A fitted model's guesses for materials that may not exist (not simulated directly):

Rh9ZnGe2 in P4/mmm | ML-r²SCAN | universal anisotropy index A^U: 0.68
C₅H₆N₆O₄ in P1̄, no. 2 | ML-r2SCAN+rVV10 | universal anisotropy index A^U: 5.5
Ba₄Pd₂Au in I4̄2d, no. 122 | ML-r²SCAN | universal anisotropy index A^U: 0.30
MgCu₅Zn₇ in Imm2, no. 44 | ML-r²SCAN | universal anisotropy index A^U: 0.41
Zr₅C₃Al₂ in R3̄m, no. 166 | ML-r²SCAN | universal anisotropy index A^U: 0.050
Na₅Hf₂F₁₃ in Amm2, no. 38 | ML-r²SCAN | universal anisotropy index A^U: 0.35
silver monohydride (AgH) in P6₃mc, no. 186 | ML-r²SCAN | universal anisotropy index A^U: 0.39
Tl3AlBr6 in P-421c | ML-r2SCAN+rVV10 | universal anisotropy index A^U: 0.58
Ca₄GaGeAl₂ in P6̄m2, no. 187 | ML-r²SCAN | universal anisotropy index A^U: 0.43
RuGe in Pm3̄m, no. 221 | ML-r²SCAN | universal anisotropy index A^U: 1.75
LaIrGe in P4/nmm, no. 129 | ML-r²SCAN | universal anisotropy index A^U: 1.83
VMg₂Fe in P4/mmm, no. 123 | ML-r²SCAN | universal anisotropy index A^U: 1.43
BiSb₃Te₆ in R3m, no. 160 | ML-r2SCAN+rVV10 | universal anisotropy index A^U: 1.55
Y₃Pt₂AuIn₃ in P6̄2m, no. 189 | ML-r²SCAN | universal anisotropy index A^U: 0.76
Ba₅Mn₂Sb₄O₂ in R3, no. 146 | ML-r2SCAN+rVV10 | universal anisotropy index A^U: 0.236
Ca3Pt8Ge in R3m | ML-r²SCAN | universal anisotropy index A^U: 0.34